Rough figures, taken from calculations and perturbed at random.

This section concerns interstitial Li at the Ge/Si0.25Ge0.75(001) interface (1.59×10¹⁴/cm²) (remark: the alloy is an ordered stand-in), whose energy change on moving the impurity from bulk germanium to the interface in approximate DFT (r2SCAN) is about 0.0 eV.
Approximate hybrid DFT (HSE06) puts the metastable donor level (+/0) below E_c for V_As–Te_As in B3 AlAs (remark: Te_As–v_As can rearrange into a lower defect) at 1.1 eV.
For Au-doped hcp-Co at 650 K, we find the approximate DFT (r2SCAN) grain boundary segregation free energy to be -0.25 eV.
Result for H_i–B_C in diamond (C), approximate DFT (r2SCAN) level, binding energy for B_C^{-} + H_i^{+} → (B_C-H_i)^{0} (energy released on pairing): 2.44 eV.
If you need the valence band offset of SiGe with respect to Si0.9P0.1O2.05 for SiGe covered by Si0.9P0.1O2.05 (remark: a learned potential made the glass; this method failed its lab check), approximate r2SCAN with hybrid band edges gives about 5.51 eV.
The electron barrier height that approximate r2SCAN+rVV10 with HSE06 band edges assigns to 1L-SnSe2 in contact with RuAl(110) (remark: the sheet didn't stay whole; this method failed a lab check: a barrier's change between two contacts, against spectra) is about 0.2 eV.
Within approximate hybrid DFT (HSE06), the binding energy for neutral defects (energy released on pairing) for Cr_i–Au_Si in diamond cubic Si (Fd-3m) comes to about 2.08 eV.
For the yttrium–vacancy pair moving on the titanium sublattice in rutile TiO2 (P42/mnm, q = -5) (remark: The guest and the vacancy have formal charges of one sign, so they may repel, and be kept together only by the definition), the energy of the highest saddle point for an impurity jump at the approximate hybrid DFT (HSE06) level of theory is 1.49 eV.
Note on P4/mcc NbTe4(100) on P63/mmc Zr3Al3C5(0001): ideal work of separation with approximate r2SCAN+rVV10 is about 1.39 J/m2.
In the approximate hybrid DFT (HSE06) description of Nb_Hf–C_O in monoclinic HfO2 (P21/c) (remark: C_O–Nb_Hf(+7) may not be converged), the metastable transition level (7+/6+) below E_c is 3.0 eV.
The approximate hybrid DFT (HSE06) value of the metastable acceptor level (0/-) above E_v for a H_i center in α-quartz GeO2 (remark: the host may rearrange around H_i(-1)) is about 3.90 eV.
Modelling the chlorine–vacancy pair moving on the oxygen sublattice in bixbyite Sc2O3 (Ia-3, q = +1) (remark: At the lowest form or the saddle a carrier is only weakly bound, and spreads over much of the supercell) with approximate DFT (r2SCAN), one finds that the energy of the highest saddle point for an impurity jump is 1.78 eV.
When trigonal SnSe2(0001) deposited on trigonal Te(10-10) is treated with approximate r2SCAN+rVV10 with HSE06 band edges, the conduction band offset of SnSe2 with respect to Te is -0.5 eV.
The short answer is that the approximate DFT (r2SCAN) unrelaxed interfacial separation energy per unit area for largely disordered La3Ni on top of Al2O3, with 4.5 O/nm² at the interface (remark: a learned potential made the glass) is about 4.20 J/m2.
According to approximate DFT (r2SCAN), the interface segregation energy with respect to a bulk-like site in In0.5Ga0.5As for bismuth substituted for arsenic or phosphorus at the interface between In0.5Ga0.5As and the InP(001) substrate (0.72×10¹⁴/cm²) equals 0.06 eV.
For the conduction band offset of Si0.78125Ge0.21875 with respect to Si0.59375Ge0.40625 for the Si1−xGex (x = 0.40625)–Si1−xGex (x = 0.21875) heterointerface, pseudomorphic on Si(001), the approximate HSE06 + spin-orbit coupling value is -0.1 eV.
Entry for the cadmium–vacancy pair moving on the zinc sublattice in zinc-blende ZnSe (F-43m, q = -2): approximate hybrid DFT (HSE06) migration barrier in all three dimensions = 0.96 eV.
Note on interstitial palladium diffusion in garnet Y3Al5O12 (Ia-3d, q = +2): migration barrier in all three dimensions with approximate DFT (r2SCAN) is about 1.09 eV.
